LaAgGe2S6 (space group C2/c); ML-r²SCAN + SOC; energy separation of the spin-split valence bands 0.00 meV
Ba2Y2(B2O5)(BO3)2 (space group C2/c); ML-r2SCAN; maximum phonon frequency 1455 cm^-1
NaKCdF4 (space group Imma); ML-r²SCAN + SOC; α (VB spin splitting) 0.0000 eV Å
Rb2NaBiBr6 (space group Fm-3m); ML-r²SCAN+rVV10; electron effective mass mn* (density of states) 1.18 m_0
Sr3SeO6 (space group R-3); ML-r2SCAN; formation energy per atom including spin-orbit coupling -2.30 eV atom⁻¹
InOI (space group P4/nmm); ML-r²SCAN+rVV10; largest frequency gap in the phonon band structure 66 cm^-1
Gd2Pd6Au3 (space group P-62m); ML-r2SCAN; R(550 nm) 53.5 %
NiReN2 (space group I-42d); ML-r2SCAN; R(633 nm) 45.5 %
Ta10GeC5NO (space group Immm); ML-r2SCAN; atomic volume 12.5 Å^3/atom
Ir2PtZn (space group P4/mmm); ML-r2SCAN; smallest principal value of unscreened ħω_p 4.92 eV
Pt2CuSb3 (space group P-3m1); ML-r²SCAN+rVV10; imaginary part of the interband dielectric function at 2 eV 23.1
GaSi4CuSn2 (space group R-3m); ML-r2SCAN; atomization energy per atom with SOC 3.84 eV atom⁻¹
PtSnO4 (space group I-4m2), 300 K; ML-r2SCAN; isochoric volumetric heat capacity 2.35 MJ/(m³ K)
MnThGeS6 (space group P42nm); ML-r²SCAN+U; predicted bandgap volume deformation potential αV -1.56 eV
BaYPt2 (space group P4/mmm); ML-r2SCAN; localised surface plasmon Q factor (−ε1/ε2) for 633 nm light 0.00
ZrNb2Ga2Se2 (space group P4mm); ML-r²SCAN+rVV10; imaginary part of the interband dielectric function at 0.75 eV 26.2
Se2ZrCoGa2Al3 (space group Amm2); ML-r2SCAN; R(450 nm) 49.4 %
ZnNiPd6 (space group P4/mmm); ML-r2SCAN; R(650 nm) 70.5 %
LuTaO4 (space group P2/c), Ni at the Lu position (Ni_{Lu}); ML-r²SCAN with HSE06 band edges (remark: further charges may be stable); (1+/0) donor level below the conduction band 4.94 eV
Mo8Co2CuC8 (space group P4/nmm); ML-r2SCAN; density ρ 8.57 g/cm³
YV5(PO4)6 (space group P1); ML-r²SCAN+U; normalized volume derivative of the magnetic moment, (V/M)(dM/dV) 0.12
CsSn (space group P212121); ML-r²SCAN+rVV10; mh* (∥ c) 2.04 m_0
BaTe2Se2S4 (space group Pc), 300 K; ML-r2SCAN; isochoric volumetric heat capacity 1.38 MJ/(m³ K)
CsAgSe4 (space group P212121); ML-r2SCAN; r2SCAN gap without SOC 1.44 eV